Task: estimate the ML-r2SCAN+rVV10 with HSE06 band edges result for a BaMoO3 (100) (Pm-3m) contact to terbium oxytelluride (102) (I4/mmm) (remark: this method failed a lab check; 4f levels left out).
Answer: Schottky barrier Φn 0.80 eV

Task: estimate the ML-r2SCAN+rVV10 with HSE06 band edges result for Pnma PtSi(101) on P-62m SrP(10-10) (remark: this method failed a lab check).
Answer: Schottky barrier Φn 0.52 eV

Q: What does ML-r2SCAN+rVV10 with HSE06 band edges give for Pm-3m NbRh3(100) on I41/a SrMoO4(001) (remark: this method failed a lab check)?
A: The Schottky barrier Φn is 0.79 eV.

Q: What does ML-r2SCAN+rVV10 with HSE06 band edges give for a lanthanum tristannide (110) (Pm-3m) contact to boron phosphide (111)B (F-43m) (remark: this method failed a lab check)?
A: The Schottky barrier Φn is 1.24 eV.

Task: estimate the ML-r2SCAN+rVV10 with HSE06 band edges result for a molybdenum phosphide (10-10) (P-6m2) contact to strontium molybdate (001) (I4_1/a) (remark: this method failed a lab check).
Answer: Schottky barrier Φn 1.33 eV

Task: estimate the ML-r2SCAN+rVV10 with HSE06 band edges result for Fm-3m Ag(110) on F-43m NbFeSb(110) (remark: this method failed a lab check).
Answer: Schottky barrier Φn 0.71 eV

Task: estimate the ML-r2SCAN+rVV10 with HSE06 band edges result for an Ag3Sn (100) (Pmmn) contact to silicon (111) (Fd-3m) (remark: this method failed a lab check).
Answer: Schottky barrier Φn 0.65 eV

Q: What does ML-r2SCAN+rVV10 with HSE06 band edges give for a titanium nitride (100) (Fm-3m) contact to magnesium aluminate (110) (Fd-3m) (remark: this method failed a lab check)?
A: The Schottky barrier Φn is 2.64 eV.

Task: estimate the ML-r2SCAN+rVV10 with HSE06 band edges result for a Zr2InN (0001) (P6_3/mmc) contact to lithium selenide (111) (Fm-3m) (remark: this method failed a lab check).
Answer: Schottky barrier Φn 0.53 eV

Task: estimate the ML-r2SCAN+rVV10 with HSE06 band edges result for a LaMg3 (100) (Fm-3m) contact to AlInN2 (010) (Pmc2_1) [wurtzite (10-10)] (remark: this method failed a lab check).
Answer: Schottky barrier Φn 0.52 eV

Q: What does ML-r2SCAN+rVV10 with HSE06 band edges give for Fm-3m TiN(100) on I-4 Cu2ZnGeTe4(001) (remark: this method failed a lab check)?
A: The Schottky barrier Φn is 0.05 eV.

Q: What does ML-r2SCAN+rVV10 with HSE06 band edges give for a titanium nitride (100) (Fm-3m) contact to zirconium diselenide (0001) (P-3m1) (remark: this method failed a lab check)?
A: The Schottky barrier Φn is 0.19 eV.

Task: estimate the ML-r2SCAN+rVV10 with HSE06 band edges result for a diiridium phosphide (110) (Fm-3m) contact to SrAgP (0001) (P6_3/mmc) (remark: this method failed a lab check).
Answer: Schottky barrier Φn 0.98 eV

Task: estimate the ML-r2SCAN+rVV10 with HSE06 band edges result for a triiron silicide (100) (Fm-3m) contact to hafnium oxide (10-1) (P2_1/c) (remark: this method failed a lab check).
Answer: Schottky barrier Φn 1.82 eV

Q: What does ML-r2SCAN+rVV10 with HSE06 band edges give for a Nb4O5 (101) (P4_2/nmc) contact to copper gallium oxide (01-12) (R-3m) (remark: this method failed a lab check)?
A: The Schottky barrier Φn is 0.75 eV.

Task: estimate the ML-r2SCAN+rVV10 with HSE06 band edges result for a nickel antimonide (10-11) (P6_3/mmc) contact to indium arsenide (100) (F-43m) (remark: this method failed a lab check).
Answer: Schottky barrier Φn -0.20 eV

Q: What does ML-r2SCAN+rVV10 with HSE06 band edges give for a discandium carbide (10-10) (P-3m1) contact to tin telluride (100) (Fm-3m) (remark: this method failed a lab check)?
A: The Schottky barrier Φn is 0.21 eV.

Q: What does ML-r2SCAN+rVV10 with HSE06 band edges give for a TiIr3 (100) (Pm-3m) contact to lead titanate (100) (P4mm) (remark: this method failed a lab check)?
A: The Schottky barrier Φn is 0.43 eV.

Q: What does ML-r2SCAN+rVV10 with HSE06 band edges give for an YGe3 (001) (Cmcm) contact to Bi2Te2Se (0001) (R-3m) (remark: this method failed a lab check)?
A: The Schottky barrier Φn is -0.82 eV.

Q: What does ML-r2SCAN+rVV10 with HSE06 band edges give for P42/mnm IrO2(110) on Fm-3m CaO(100) (remark: this method failed a lab check)?
A: The Schottky barrier Φn is 3.98 eV.

Q: What does ML-r2SCAN+rVV10 with HSE06 band edges give for I4/mcm Nb5Si3(100) on Fm-3m NiO(100) (remark: this method failed a lab check)?
A: The Schottky barrier Φn is 2.34 eV.

Q: What does ML-r2SCAN+rVV10 with HSE06 band edges give for a cobalt (111) (Fm-3m) contact to AlInAs2 (001) (P-4m2) [zincblende (100)] (remark: this method failed a lab check)?
A: The Schottky barrier Φn is 0.66 eV.

Q: What does ML-r2SCAN+rVV10 with HSE06 band edges give for a chromium (100) (Im-3m) contact to AlGaAs2 (100) (P-4m2) [zincblende (110)] (remark: this method failed a lab check)?
A: The Schottky barrier Φn is 0.86 eV.

Task: estimate the ML-r2SCAN+rVV10 with HSE06 band edges result for a PrHg (100) (Pm-3m) contact to BaCu2O2 (001) (I4_1/amd) (remark: this method failed a lab check; 4f levels left out).
Answer: Schottky barrier Φn 0.17 eV